Estimated by a model fitted to DFT

I41md NbAs(001) on Fm-3m GeTe(100)
functional: surrogate r²SCAN+rVV10
remark: this method failed a lab check: work of separation
work of separation W_sep: 3.17 J/m²

InSe(0001) [P6_3/mmc] grown on SrGd2O4(001)
functional: surrogate r²SCAN+rVV10
work of separation W_sep: 0.33 J/m²

Fm-3m HoS(100) on Pm-3m YZn(110)
functional: surrogate r²SCAN+rVV10
work of separation W_sep: 1.43 J/m²

La2BiO2(103) grown on Li(110)
functional: surrogate r²SCAN+rVV10
work of separation W_sep: 1.03 J/m²

Li(110) on a V2C(110) substrate
functional: surrogate r²SCAN+rVV10
remark: this method has passed no lab check, and failed one on pairs that react
work of separation W_sep: 2.24 J/m²

TiSe2(0001) grown on MnIr(110)
functional: surrogate r²SCAN+rVV10
work of separation W_sep: 1.69 J/m²

Im-3m W(110) on P213 RhSi(110)
functional: surrogate r²SCAN+rVV10
work of separation W_sep: 4.11 J/m²

Mo(110) grown on MgO2H2(0001)
functional: surrogate r²SCAN+rVV10
remark: this method failed a lab check: work of separation
work of separation W_sep: 0.44 J/m²

I-42d MgGeAs2(110) on P63mc CdBr2(0001) [4H polytype]
functional: surrogate r²SCAN+rVV10
work of separation W_sep: 0.17 J/m²

Ir3Ge7(110) grown on hexagonal Co(10-11)
functional: surrogate r²SCAN+rVV10
work of separation W_sep: 3.42 J/m²

FeNi3(111) grown on TiSi2(001) [Fddd]
functional: surrogate r²SCAN+rVV10
work of separation W_sep: 4.39 J/m²

Ti2GaN(0001) grown on ZnAl2O4(111)
functional: surrogate r²SCAN+rVV10
remark: this method failed a lab check: work of separation
work of separation W_sep: 3.57 J/m²